Machine-learning estimates, not calculations

Crystal  Space group  System  Method  Remark  Result
wurtzite GaN  -  complex of the copper interstitial and a sulfur substitutional on nitrogen  ML-predicted HSE06  shallow levels aren't counted  transition level below conduction band (+2/0) 0.63 eV
zincblende GaP  F-43m, no. 216  complex of the hydrogen interstitial and a chlorine substitutional on phosphorus  surrogate HSE06  shallow levels aren't counted  transition level below conduction band (+1/0) 0.33 eV
bixbyite In2O3  Ia-3  Mo on In's site next to a vacancy of O  ML-HSE06  shallow levels aren't counted  transition level below conduction band (+5/+4) 1.62 eV
hexagonal La2O3  -  complex of a missing oxygen atom and a carbon substitutional on lanthanum  ML-HSE06  shallow levels aren't counted  transition level below conduction band (-3/-4) 0.74 eV
anatase TiO2  I41/amd, no. 141  complex of a zinc substitutional on titanium and a niobium substitutional on titanium  estimated HSE06  shallow levels aren't counted  transition level below conduction band (+2/+1) 3.03 eV
ZrHfO4  Pc, no. 7  complex of a strontium substitutional on hafnium and a boron substitutional on hafnium, ordered arrangement of the alloy atoms  estimated HSE06  shallow levels aren't counted  transition level below conduction band (-1/-3) 3.7 eV
zincblende SiGe  -  complex of an oxygen substitutional on silicon and a carbon substitutional on silicon, ordered arrangement of the alloy atoms  ML-predicted HSE06  shallow levels aren't counted  transition level below conduction band (0/-1) 0.13 eV
monoclinic HfO2  P21/c  F on O's site next to interstitial Co  ML-estimated HSE06  shallow levels aren't counted  transition level below conduction band (+2/+1) 1.87 eV
tetragonal TiSrO3  -  complex of a germanium substitutional on strontium and a beryllium substitutional on strontium  ML-predicted HSE06  shallow levels aren't counted  transition level below conduction band (+3/+2) 2.99 eV
2H-MoS2  P63/mmc, no. 194  complex of a titanium substitutional on molybdenum and a lithium substitutional on molybdenum  surrogate HSE06  shallow levels aren't counted  transition level below conduction band (-1/-2) 0.75 eV
w-AlN  -  complex of the nickel interstitial and the hydrogen interstitial  ML-HSE06  shallow levels aren't counted  transition level below conduction band (+2/+1) 4.15 eV
alpha-quartz GeO2  P3121  Al on Ge's site next to Li on Ge's site  ML-estimated HSE06  shallow levels aren't counted  transition level below conduction band (+1/0) 4.12 eV